## RaNb2O6 (space group Pbam), (120) surface, from the bulk band edges
ML-r2SCAN meta-GGA results
E_vac − E_VBM: 6.1 eV

## Y3Zn3Ge2SbO14 (space group P-4m2), (111) surface, from the bulk band edges
ML-r2SCAN meta-GGA results
E_vac − E_VBM: 6.8 eV

## Ca₁₂HfSn₂O₁₈(310) slab (space group #9), from the bulk band edges
ML-r2SCAN meta-GGA results
E_vac − E_VBM: 5.0 eV

## CaClH(201) slab (space group #129), from the bulk band edges
ML-HSE06 hybrid DFT results
E_vac − E_VBM: 6.3 eV

## Y₂₄Mn₇GeO₄₈(110) slab (space group #36), from the bulk band edges
ML-HSE06 hybrid DFT results
E_vac − E_VBM: 4.6 eV

## Ag₂HgSiS₄(001) slab (space group #33), from the bulk band edges
ML-HSE06 hybrid DFT results
E_vac − E_VBM: 6.2 eV

## FeTh₂S₅(100) slab (space group #15), from the bulk band edges
ML-HSE06 hybrid DFT results
E_vac − E_VBM: 5.5 eV

## CoO(OH) (space group #62), (100) face, from the bulk band edges
ML-r2SCAN+U results
E_vac − E_VBM: 5.7 eV